These calculated values have been blurred a little, so none is exact

approximate hybrid DFT (HSE06) gives a Ca–Ca defect pair (Ca_Zr–Ca_Zr) in monoclinic zirconium oxide (remark: the host may rearrange around Ca_Zr–Ca_Zr(0); the host may rearrange around Ca_Zr(0)) a complex binding energy for neutral pair from neutral constituents (positive = bound) of 0.14 eV.

approximate hybrid DFT (HSE06) predicts that an Y–Ti defect pair (Y_Zr–Ti_Hf) in ordered Hf0.5Zr0.5O2 (Pc, no. 7) (modeled as an ordered alloy) has a complex binding energy for (Ti_Hf-Y_Zr)⁰ formed from Ti_Hf⁰ + Y_Zr⁰ (positive = bound) of 0.97 eV.

approximate hybrid DFT (HSE06) gives a Si–N defect pair (Si_Ga–N_O) in indium gallium zinc oxide (P2/m, no. 10) (modeled as an ordered alloy) a complex binding energy for (N_O-Si_Ga)⁰ formed from N_O⁻ + Si_Ga⁺ (positive = bound) of 0.48 eV.

approximate hybrid DFT (HSE06) gives a vacancy–Sb defect pair (V_Ge–Sb_Ge) in tetragonal germanium oxide (remark: the host may rearrange around Sb_Ge–v_Ge(0); the host may rearrange around v_Ge(-1); v_Ge can rearrange into a lower defect) a complex binding energy for (Sb_Ge-V_Ge)⁰ formed from Sb_Ge⁺ + V_Ge⁻ (positive = bound) of 1.13 eV.

approximate hybrid DFT (HSE06) gives Hf on Al's site next to a vacancy of Al in theta-Al2O3 (C2/m) a complex binding energy for neutral pair from neutral constituents (positive = bound) of 4.8 eV.

approximate hybrid DFT (HSE06) gives O on N's site next to P on Si's site in beta-Si3N4 (P63/m) (remark: the host may rearrange around O_N(-1)) a complex binding energy for (O_N-P_Si)²⁻ formed from O_N⁻ + P_Si⁻ (positive = bound) of 2.26 eV.

approximate hybrid DFT (HSE06) gives an O–N defect pair (O_C–N_C) in 4H-carborundum a complex binding energy for (N_C-O_C)²⁺ formed from N_C⁺ + O_C⁺ (positive = bound) of -0.72 eV.

approximate hybrid DFT (HSE06) gives a Zr–C defect pair (Zr_In–C_O) in c-indium sesquioxide (remark: C_O–Zr_In(+2) has rearranged away from the named sites) a complex binding energy for (C_O-Zr_In)²⁺ formed from C_O²⁺ + Zr_In⁺ + e⁻ (positive = bound) of -0.77 eV.

approximate hybrid DFT (HSE06) gives an O–Ti defect pair (O_i–Ti_Hf) in ferroelectric orthorhombic hafnium dioxide a complex binding energy for (Ti_Hf-O_i)⁴⁻ formed from Ti_Hf²⁻ + O_i²⁻ (positive = bound) of -1.06 eV.

approximate hybrid DFT (HSE06) predicts that a Zr–Al defect pair (Zr_Si–Al_Si) in α-quartz silicon dioxide has a complex binding energy for neutral pair from neutral constituents (positive = bound) of 0.12 eV.

approximate hybrid DFT (HSE06) predicts that a Na–Al defect pair (Na_Zn–Al_Zn) in zinc(II) oxide (remark: a level of Na_Zn may be missing) has a complex binding energy for (Al_Zn-Na_Zn)⁰ formed from Al_Zn⁺ + Na_Zn⁻ (positive = bound) of 0.53 eV.

approximate hybrid DFT (HSE06) gives a H–Cl defect pair (H_i–Cl_S) in 2H-molybdenum(IV) sulfide a complex binding energy for (Cl_S-H_i)⁰ formed from Cl_S⁰ + H_i⁰ (positive = bound) of 0.38 eV.

approximate hybrid DFT (HSE06) gives an O–C defect pair (O_P–C_P) in indium(III) phosphide a complex binding energy for neutral pair from neutral constituents (positive = bound) of 1.46 eV.

approximate hybrid DFT (HSE06) predicts that a Zr–Zr defect pair (Zr_Al–Zr_Al) in aluminium nitride has a complex binding energy for neutral pair from neutral constituents (positive = bound) of 1.3 eV.

approximate hybrid DFT (HSE06) gives C on Ga's site next to C on Ga's site in wurtzite GaN (P63mc) a complex binding energy for p-type limit, EF = Ev (positive = bound) of 0.97 eV.

approximate hybrid DFT (HSE06) gives a N–Ca defect pair (N_O–Ca_La) in rhombohedral lanthanum aluminum oxide a complex binding energy for (Ca_La-N_O)⁴⁺ formed from Ca_La⁰ + N_O⁴⁺ (positive = bound) of 1.67 eV.